a-Zr0.41Si0.32Sr0.16Al0.11O0.82N0.64 by ML-r2SCAN (remark: a learned potential made the glass) → static dielectric constant 15.8